Estimated by a model fitted to DFT

We ran ML-estimated r2SCAN+rVV10 on the orthorhombic Hf3AlN (010)/tetragonal Sn (100) interface and found that its work of separation (WoS) is 3.21 J m-2.

When the tetragonal La2Pd2O5 (100)/tetragonal MgF2 (101) interface is calculated with ML-estimated r2SCAN+rVV10, the work of separation (WoS) is 0.85 J m-2.

We ran ML-estimated r2SCAN+rVV10 on the cubic ZrRu (100)/cubic RbF (100) interface (remark: this method failed a lab check: work of separation) and found that its work of separation (WoS) is 0.61 J m-2.

When the cubic Fe (110)/orthorhombic PtF4 (010) interface is calculated with ML-estimated r2SCAN+rVV10 (remark: this method failed a lab check: work of separation), the work of separation (WoS) is 3.13 J m-2.

We ran ML-estimated r2SCAN+rVV10 on a film of Ce (001) on W-terminated WC (0001) (remark: this method has passed no lab check, and failed one on pairs that react) and found that its interfacial cleavage energy is 3.45 J m-2.

We ran ML-estimated r2SCAN+rVV10 on the bcc Mo (110)/α-BiTaO4 (010) interface (remark: this method failed a lab check: work of separation) and found that its work of separation (WoS) is 1.01 J m-2.

When Fm-3m LaH2(111) on Fm-3m PbTe(111) is calculated with ML-estimated r2SCAN+rVV10 (remark: this method failed a lab check: work of separation), the work of separation (WoS) is 1.21 J m-2.

We ran ML-estimated r2SCAN+rVV10 on Fm-3m Al(110) on Fddd Ag2SO4(001) (remark: this method failed a lab check: work of separation) and found that its work of separation (WoS) is 1.89 J m-2.

We ran ML-estimated r2SCAN+rVV10 on the orthorhombic SrNbO3 (100)/cubic MgPd (110) interface and found that its work of separation (WoS) is 1.84 J m-2.

When the trigonal TiTe2 (0001)/tetragonal FePd (101) interface is calculated with ML-estimated r2SCAN+rVV10, the work of separation (WoS) is 1.28 J m-2.

We ran ML-estimated r2SCAN+rVV10 on the B2 TbMg (110)/tetragonal Cu2ZnGeS4 (001) interface (remark: this method failed a lab check: work of separation) and found that its work of separation (WoS) is 2.5 J m-2.

We ran ML-estimated r2SCAN+rVV10 on the cubic YN (100)/orthorhombic RuGa2 (001) interface and found that its work of separation (WoS) is 1.61 J m-2.

We ran ML-estimated r2SCAN+rVV10 on P63/mcm Hf5Ge3(0001) on I4/m Ti4O5(101) and found that its work of separation (WoS) is 3.38 J m-2.

When the hexagonal ZnO (10-10)/orthorhombic perovskite NaMgF3 (010) interface is calculated with ML-estimated r2SCAN+rVV10, the work of separation (WoS) is 0.97 J m-2.

When the cubic FeSi (100)/cubic Rb2Te (110) interface is calculated with ML-estimated r2SCAN+rVV10, the work of separation (WoS) is 0.73 J m-2.

We ran ML-estimated r2SCAN+rVV10 on the NaCl-type NaH (100)/orthorhombic Gd3NbO7 (010) interface and found that its work of separation (WoS) is 0.62 J m-2.

We ran ML-estimated r2SCAN+rVV10 on the hexagonal Zr3Al3C5 (0001)/rhombohedral NaNO3 (0001) interface (remark: this method failed a lab check: work of separation) and found that its work of separation (WoS) is 2.05 J m-2.

When the cubic Fe (110)/tetragonal Ba3SiO5 (001) interface is calculated with ML-estimated r2SCAN+rVV10 (remark: this method failed a lab check: work of separation), the work of separation (WoS) is 1.27 J m-2.

When the NaCl-type HoS (100)/cubic SnF3 (100) interface is calculated with ML-estimated r2SCAN+rVV10 (remark: this method failed a lab check: work of separation), the work of separation (WoS) is 1.73 J m-2.

When the fcc Pb (100)/hexagonal Ti2GaC (0001) interface is calculated with ML-estimated r2SCAN+rVV10, the work of separation (WoS) is 2.65 J m-2.

When the β-Ta2N (11-2-1)/delafossite PtCoO2 (0001) interface is calculated with ML-estimated r2SCAN+rVV10, the work of separation (WoS) is 6.71 J m-2.

When the hexagonal Ti (10-10)/orthorhombic BaAg2 (011) interface is calculated with ML-estimated r2SCAN+rVV10, the work of separation (WoS) is 2.06 J m-2.

We ran ML-estimated r2SCAN+rVV10 on the hexagonal Ti (0001)/L12 VIr3 (111) interface and found that its work of separation (WoS) is 5.8 J m-2.

When the cubic HfRu (100)/β′-TaRu (110) interface is calculated with ML-estimated r2SCAN+rVV10, the work of separation (WoS) is 5.34 J m-2.